These calculated values have been blurred a little, so none is exact.

For Sr in hcp Co at 800 K, we find the approximate r²SCAN grain boundary segregation free energy to be about -1.67 eV.
Within approximate HSE, the change in the band discontinuities ΔE$_v$ and ΔE$_c$ (InAs minus GaSb) for the P-on-Sb substitutional defect at the interface of InAs on (001)-oriented GaSb (impurity sheet density 1.33×10¹⁴ cm⁻²) comes to 0.01 eV.
Method: approximate r2SCAN+rVV10 with HSE06 band edges; property: valence band step from CuAlSe$_2$ to SrNb$_2$O$_6$; structure: monoclinic SrNb$_2$O$_6$ (010) grown on tetragonal CuAlSe$_2$ (110); value: -3.00 eV.
What does approximate HSE give for the metastable E$_c$ − ε(+/0) of O on N's site next to interstitial H in wurtzite GaN (P63mc)? about 1.6 eV.
Approximate r²SCAN predicts the change in the band discontinuities ΔE$_v$ and ΔE$_c$ (InAs minus GaSb) for P in place of Sb at the interface of InAs on GaSb(001) (1.33×10¹⁴ per cm²) to be about 0.0 eV.
The approximate HSE value of the pairing energy (E$_F$ at the CBM, positive = bound) for the H$_\text{i}$-Ga$_\text{Sn}$ complex in α-SnO (P4/nmm, tetragonal) is about 1.63 eV.
With exchange and correlation described by approximate r²SCAN, the metastable ε(0/−) − E$_v$ for the N$_\text{O}$-Ga$_\text{Hf}$ complex in ordered Hf$_{0.5}$Zr$_{0.5}$O$_2$ (Pc, monoclinic, atomically ordered alloy) is about 0.90 eV.
Turning to the Σ3(112) GB in W with interstitial C at site 1 in a 2× supercell, the approximate r2SCAN (Ansatz, on a learned potential's structure, mesh ang: 24, spin orbit: True) grain boundary segregation energy per defect amounts to -1.82 eV.
For the Hf$_\text{Al}$-Ge$_\text{Al}$ complex in AlN, the approximate HSE E$_c$ − ε(−/2−) is about -0.34 eV.
Evaluating the conduction band step from Nb$_2$Se$_9$ to PbTiO$_3$ for P4mm PbTiO3(210) on P-1 Nb2Se9(001) with approximate r2SCAN+rVV10 with HSE06 band edges gives about 0.77 eV.
The predicted diffusion activation energy for vacancy-assisted diffusion of substitutional cobalt on gold sites in Au, using approximate r²SCAN, is 1.23 eV.
